Surrogate-model predictions

Crystal  Theory  Remark  Ideal work of separation [J m⁻²]
I-4 Ni3P(110) on Pnnm RuSb2(010)  surrogate r2SCAN+rVV10  this method failed a lab check: work of separation  2.02
Pmmn Ag3Sn(021) on P6/mmm YB2(10-10)  surrogate r2SCAN+rVV10  -  2.4
Fm-3m LiI(111) on I222 Ag2BaSnS4(100)  surrogate r2SCAN+rVV10  -  0.53
YAlO$_3$(001) (Pnma) with a TiSi$_2$(010) (Cmcm) overlayer  surrogate r2SCAN+rVV10  this method failed a lab check: work of separation  1.72
PtSi(101) (Pnma) with a NiB(110) (Cmcm) overlayer  surrogate r2SCAN+rVV10  -  2.74
NdSe(100) (Fm-3m) with a Co$_2$MnGe(100) (Fm-3m) overlayer  surrogate r2SCAN+rVV10  -  2.53
Fe(110) (Im-3m) with a La(0001) (P6$_3$/mmc) overlayer  surrogate r2SCAN+rVV10  -  3.07
Pm-3m RuAl(110) on P63/mmc Ta2AlC(0001)  surrogate r2SCAN+rVV10  -  5.57
VS$_4$(010) (C2/c) with a TiB$_2$(10-11) (P6/mmm) overlayer  surrogate r2SCAN+rVV10  this method failed a lab check: work of separation  1.25
Li(100) (Im-3m) with a TaO$_2$(110) (P4$_2$/mnm) overlayer  surrogate r2SCAN+rVV10  -  1.86
P42/mnm RuO2(110) on R3m KBrO3(11-20)  surrogate r2SCAN+rVV10  this method failed a lab check: work of separation  1.28
K$_3$Sb(10-11) (P6$_3$/mmc) with a CaPtO$_3$(011) (Cmcm) overlayer  surrogate r2SCAN+rVV10  -  1.35
TaSi$_2$(0001) (P6$_4$22) with a Pd$_3$Sn(100) (Pm-3m) overlayer  surrogate r2SCAN+rVV10  -  4.25
Ni$_3$Sn$_4$(001) (C2/m) with a Ra(110) (Im-3m) overlayer  surrogate r2SCAN+rVV10  -  1.49
film of CuPd(110) on YVO$_4$(110) (zircon type)  surrogate r2SCAN+rVV10  this method failed a lab check: a work of adhesion's change between two substrates  0.83
P63/mmc Ta4AlC3(0001) on P6/mmm FeSn(10-10)  surrogate r2SCAN+rVV10  -  3.54
Pt$_2$Si$_3$(0001) (P6$_3$/mmc) with a NbAs$_2$(20-1) (C2/m) overlayer  surrogate r2SCAN+rVV10  -  1.99
Na$_2$Se(111) (Fm-3m) with a FeP$_2$(101) (Pnnm) overlayer  surrogate r2SCAN+rVV10  -  0.41
PtP$_2$(110) (Pa-3) with a LaMg(110) (Pm-3m) overlayer  surrogate r2SCAN+rVV10  this method failed a lab check: work of separation  2.99
film of Ce(001) on Ta$_2$O$_5$(100) (B-type pentoxide type)  surrogate r2SCAN+rVV10  this method failed a lab check: a work of adhesion's change between two substrates  1.86
R-3c Al2O3(01-12) on Cmcm TlI(010)  surrogate r2SCAN+rVV10  -  0.53
Ba$_2$Nb$_5$O$_9$(001) (P4/mmm) with a TaN(10-11) (P-62m) overlayer  surrogate r2SCAN+rVV10  -  1.89
Zr(0001) (P6$_3$/mmc) with a CoB(210) (Pnma) overlayer  surrogate r2SCAN+rVV10  -  4.59
RbAlF$_4$(001) (P4/mbm) with a C(110) (Fd-3m) overlayer  surrogate r2SCAN+rVV10  -  0.25
K$_2$Se(111) (Fm-3m) with a KO(111) (Cmce) overlayer  surrogate r2SCAN+rVV10  -  0.36
Pm-3m ScPt(111) on P63/mmc AuSn(10-11)  surrogate r2SCAN+rVV10  -  2.48
Sm$_2$O$_2$S(0001) (P-3m1) with a Ru(0001) (P6$_3$/mmc) overlayer  surrogate r2SCAN+rVV10  this method failed a lab check: work of separation  1.6
Im-3m Cs(110) on Fm-3m PbSe(100)  surrogate r2SCAN+rVV10  this method failed a lab check: work of separation  0.47
P63/mmc YSF(10-10) on Amm2 BaTiO3(010)  surrogate r2SCAN+rVV10  -  1.17
Ti$_3$InN(100) (Pm-3m) with a SrGa$_4$(101) (I4/mmm) overlayer  surrogate r2SCAN+rVV10  -  2.45
Sn(110) (I4$_1$/amd) with a PtSn(10-11) (P6$_3$/mmc) overlayer  surrogate r2SCAN+rVV10  -  2.23
RhF$_3$(01-12) (R-3c) with an OsP$_2$(010) (Pnnm) overlayer  surrogate r2SCAN+rVV10  -  1.95